amorphous 62SiO2·26ZnO·12HfO2 | ML-r2SCAN with HSE06's shift (remark: a learned potential made the glass; this method failed a lab check) | estimated Tauc-plot optical bandgap: 5.31 eV
amorphous Al0.6La0.4O0.91N0.39 gate dielectric on 4H-SiC | ML-r2SCAN with hybrid band edges (remark: a learned potential made the glass; this method failed a lab check) | conduction band offset (Al0.6La0.4O0.91N0.39 relative to 4H-SiC): 0.46 eV
ML BiOBr on a Cu (100) electrode | ML-r2SCAN+rVV10 with HSE06 band edges (remark: this method failed a lab check) | n-type Schottky barrier height: -0.51 eV
Fr2LiGaF6 in No. 164 | ML-hybrid DFT (HSE06) | electronic dielectric constant: 2.22
ThNi2Sn in No. 14, (1 0 -1)-oriented surface | ML-DFT (r2SCAN) | Ead of H using r²SCAN: -0.75 eV
GaN (10-10) with an YRh overlayer | ML-DFT (r2SCAN) | interfacial energy: 0.16 J m-2
LaAgAsBr in No. 164 | ML-r2SCAN+rVV10 | formation energy per atom: -1.31 eV/atom
junction between KNbO3 and YInO3 on a (001) PrScO3 substrate | an ML model of a dielectric-dependent hybrid with spin–orbit coupling (remark: this method failed a lab check) | electron barrier from KNbO3 into YInO3: 1.87 eV
Fr3NbF8 in No. 121 | ML-DFT (r2SCAN) | estimated bandgap energy: 4.77 eV
Fe3Pt on ZnO(0001) | ML-r2SCAN with HSE06 band edges (remark: this method failed a lab check) | n-type Schottky barrier height: 0.11 eV
P-3m1 PtSe2(0001) on F-43m ZnTe(110) | ML-r2SCAN+rVV10 (remark: this method failed a lab check) | work of interfacial separation: 0.22 J m-2
Ga2S3 in Cc | ML-DFT (r2SCAN) | B0: 37.3 GPa